Machine-learning estimates, not calculations

I on O's site next to P on O's site in monoclinic HfO2 in P21/c was studied in estimated HSE06 (remark: shallow levels aren't counted), where its Ec − ε(4+/2+) equals 3.56 eV.
The Ca_Ga–N_i center in wurtzite gallium mononitride in P63mc, #186 was studied in surrogate HSE06 (remark: shallow levels aren't counted), where its Ec − ε(2+/1+) equals 2.33 eV.
The B_Ge–N_O center in alpha-quartz germanium(IV) oxide in P3121, #152 was studied in surrogate HSE06 (remark: shallow levels aren't counted), where its Ec − ε(4+/3+) equals 5.34 eV.
Mo on Zr's site next to Nb on Zr's site in monoclinic ZrO2 in P21/c was studied in ML-HSE06 (remark: shallow levels aren't counted), where its Ec − ε(3+/2+) equals 2.6 eV.
The Cu_i–Fe_i center in sapphire (aluminum(III) oxide) was studied in ML-predicted HSE06 (remark: shallow levels aren't counted), where its Ec − ε(1+/1-) equals 1.05 eV.
Within estimated HSE06, the N_O–V_Hf center in monoclinic HfZrO4 (hafnium zirconate) in Pc, #7 (chemically ordered alloy) (remark: shallow levels aren't counted) is found to have an Ec − ε(1-/2-) of 2.67 eV.
Within ML-HSE06, the V_N–V_O center in sinoite (disilicon dinitride oxide) (remark: shallow levels aren't counted) is found to have an Ec − ε(0/1-) of 3.19 eV.
Within ML-predicted HSE06, the Au_Si–N_i center in 4H-carborundum (remark: shallow levels aren't counted) is found to have an Ec − ε(1-/2-) of 0.91 eV.